RuGa2(001) (Fddd) with a Fe2O3(01-12) (R-3c) overlayer | ML-r2SCAN+rVV10 with HSE06 band edges | valence offset (film less substrate): -2.40 eV
monoclinic Pb2Bi2NaCsO6 (space group P21/m), vacancy on the Pb sublattice (VPb), in the growth that favours it most | ML-r2SCAN with HSE06 band edges (remark: further charges may be stable) | formation energy with Fermi level in mid gap: 2.13 eV
1L BiOI contacted by Os(10-10) | ML-r2SCAN+rVV10 with HSE06 band edges (remark: this method failed a lab check) | electron barrier: -0.44 eV
hexagonal Co3Fe10Ga3BAs5 (space group P-6m2) | ML-r2SCAN, quasi-harmonic to first order | mean linear thermal expansion at 300 K by r2SCAN: 13.6 10⁻⁶/K
antiperovskite Mg3PN | ML-r2SCAN+rVV10 | shear modulus: 89 GPa
amorphous Nb0.6Ta0.4O2.5 on Si | ML-r2SCAN with hybrid band edges (remark: a learned potential made the glass; this method failed a lab check) | electron barrier: 0.26 eV
triclinic GaBr7 (space group P-1) | ML-r2SCAN+rVV10 (remark: without LO-TO splitting) | highest zone-center phonon frequency: 281 cm⁻¹
Cd3Te2S (space group P3m1), F on S's site | an ML model of the study of a defect (r2SCAN+rVV10, against HSE06's band edges) (remark: further charges may be stable) | defect's formation energy in mid-gap, under the growth that favours it: 0.92 eV